Output of a DFT surrogate.

Crystal  Symmetry  System  Functional  WF [eV]
tetragonal Zr3Re3WBe2  P4322, #95  (116) surface  ML-DFT (r2SCAN)  4.04